Surrogate-model predictions

According to ML-estimated r2SCAN+rVV10, Zn(0001) on a Hf-ended HfB2(0001) (aluminium diboride type) substrate (remark: this method has passed no lab check, and failed one on pairs that react) has a work of separation of 3.13 J/m².
At the ML-estimated r2SCAN+rVV10 level, NiSi(111) (Pnma) deposited on Co(0001) (P63/mmc) shows a work of separation of 4.28 J/m².
According to ML-estimated r2SCAN+rVV10, Pm-3m YbPd(111) on Fm-3m Co2FeAl(110) has a work of separation of 2.82 J/m².
According to ML-estimated r2SCAN+rVV10, Ag(110) (Fm-3m) deposited on TaSi2(10-10) (P6422) has a work of separation of 2.32 J/m².
At the ML-estimated r2SCAN+rVV10 level, CuZn(110) on an IrO2(101) (rutile type) substrate (remark: this method has passed no lab check, and failed one on pairs that react) shows a work of separation of 2.54 J/m².
According to ML-estimated r2SCAN+rVV10, Al(100) (Fm-3m) deposited on Rb2Te(110) (Fm-3m) (remark: this method failed a lab check: work of separation) has a work of separation of 0.42 J/m².
At the ML-estimated r2SCAN+rVV10 level, SrMg(100) (Pm-3m) deposited on RhSi(100) (P213) shows a work of separation of 2.27 J/m².
At the ML-estimated r2SCAN+rVV10 level, AgBr(110) (Fm-3m) deposited on CdTe(110) (F-43m) shows a work of separation of 0.45 J/m².